Estimates for ideal, clean interfaces

Task: estimate the estimated r²SCAN+rVV10 result for fcc Cu(100) on a rhombohedral Ti2O3(0001) substrate.
Answer: work of separation (WoS) 1.99 J/m2

Q: What does estimated r²SCAN+rVV10 give for Im-3m Nb(110) on Pm-3m RuAl(100)?
A: The work of separation (WoS) is 5.53 J/m2.

Q: What does estimated r²SCAN+rVV10 give for Fm-3m Au(100) on Fm-3m Co(100)?
A: The work of separation (WoS) is 3.35 J/m2.

Task: estimate the estimated r²SCAN+rVV10 result for Pb(001) bonded to HfN(110) (rock salt type) (remark: this method has passed no lab check, and failed one on pairs that react).
Answer: interfacial cleavage energy 1.92 J/m2